Machine-learned estimates follow: all values approximate what the named method would give, and none is a calculation or measurement. Some random noise has been added.

According to estimated r2SCAN, the work of separation (relaxed separated slabs minus the joined interface, per unit area, with the impurity on its preferred side) for an overlayer of Cr (110) on TaN (110) (rock salt type) with hydrogen at an areal density of 2.4 nm^-2 at the buried interface (remark: not checked against measurements) equals 3.98 J m⁻².
Our estimated r²SCAN+rVV10 estimate of the relaxed separation work (lower of the values for leaving the impurity on the film or on the substrate) for Ag (111) bonded to Ta-terminated aluminium diboride-type TaB2 (0001) with 10.4 atoms of fluorine per square nanometre in between (remark: this method has passed no lab check, and failed one on pairs that react) is 0.9 J m⁻².
We report the estimated r2SCAN film-substrate work of separation (including relaxation, with the impurity remaining on the surface where it is more stable) for the Cd (0001)/ZrO2 (100) (polar orthorhombic hafnia type) interface with zirconium at a dose of 1.2e15 cm^-2 (remark: not checked against measurements) as about 2.19 J m⁻².
Based on estimated r2SCAN, the work of separation after relaxation for Ga (010) bonded to SiC (11-20) (4H type) with a sheet density of 1.3e15 hydrogen atoms per cm² in between (remark: not checked against measurements) is estimated at 0.8 J m⁻².
Next is a film of Pd (001) on O-terminated delafossite-type PtCoO2 (0001) with nitrogen at 3/4 monolayer coverage at the interface (remark: not checked against measurements), where estimated r2SCAN puts the work of adhesion (energy per area to part the interface into relaxed surfaces, leaving the impurity where the energy is lower) at 0.4 J m⁻².
